In0.3125Ga0.6875As0.25Sb0.75–In0.625Ga0.375As0.8125P0.1875 heterointerface, pseudomorphic on GaP(110)
functional: ML-HSE06+SOC
remark: this method failed a lab check
Ec(In0.625Ga0.375As0.8125P0.1875) - Ec(In0.3125Ga0.6875As0.25Sb0.75): 0.06 eV

Hg0.5Mg0.5Se/CdSe on ZnTe(001)
functional: ML-HSE06+SOC
remark: this method failed a lab check
Ec(CdSe) - Ec(Hg0.5Mg0.5Se): 0.07 eV

GaAs/CdSe on In0.125Ga0.875As(001)
functional: ML-HSE06+SOC
remark: this method failed a lab check
Ec(CdSe) - Ec(GaAs): -0.54 eV

In0.4375Ga0.5625As/In0.875Ga0.125As on InP(110)
functional: ML-HSE06+SOC
remark: this method failed a lab check
Ec(In0.875Ga0.125As) - Ec(In0.4375Ga0.5625As): -0.07 eV

InAs1−xSbx (x = 0.125)–InxAl1−xP (x = 0.75) heterointerface, pseudomorphic on InAs0.5625P0.4375(001)
functional: ML-HSE06+SOC
remark: this method failed a lab check
Ec(In0.75Al0.25P) - Ec(InAs0.875Sb0.125): 0.76 eV

InxGa1−xAs (x = 0.3125)–GaAs1−xSbx (x = 0.8125) heterointerface, pseudomorphic on InP(001)
functional: ML-HSE06+SOC
remark: this method failed a lab check
Ec(GaAs0.1875Sb0.8125) - Ec(In0.3125Ga0.6875As): 0.66 eV

Al0.0625Ga0.9375As/Si0.40625Ge0.59375 on GaAs(110)
functional: ML-HSE06+SOC
remark: this method failed a lab check
Ec(Si0.40625Ge0.59375) - Ec(Al0.0625Ga0.9375As): -0.11 eV

AlxGa1−xSb (x = 0.5625)–Al0.0625Ga0.9375As0.3125Sb0.6875 heterointerface, pseudomorphic on In0.5Al0.5As(001)
functional: ML-HSE06+SOC
remark: this method failed a lab check
Ec(Al0.0625Ga0.9375As0.3125Sb0.6875) - Ec(Al0.5625Ga0.4375Sb): -0.22 eV

AlN–Mg0.25Cd0.0625Zn0.6875O heterointerface, pseudomorphic on Mg0.0625Zn0.9375O(0001)
functional: ML-HSE06+SOC
remark: this method failed a lab check
Ec(Mg0.25Cd0.0625Zn0.6875O) - Ec(AlN): -1.45 eV

In0.0625Al0.3125Ga0.625Sb–In0.3125Al0.625Ga0.0625Sb heterointerface, pseudomorphic on In0.3125Ga0.6875Sb(001)
functional: ML-HSE06+SOC
remark: this method failed a lab check
Ec(In0.3125Al0.625Ga0.0625Sb) - Ec(In0.0625Al0.3125Ga0.625Sb): 0.36 eV

In0.625Ga0.375Sb0.125P0.875–GaAs heterointerface, pseudomorphic on InP(001)
functional: ML-HSE06+SOC
remark: this method failed a lab check
Ec(GaAs) - Ec(In0.625Ga0.375Sb0.125P0.875): -0.14 eV

In0.9375Ga0.0625As/In0.6875Al0.3125As0.875Sb0.125 on InP(001)
functional: ML-HSE06+SOC
remark: this method failed a lab check
Ec(In0.6875Al0.3125As0.875Sb0.125) - Ec(In0.9375Ga0.0625As): 0.43 eV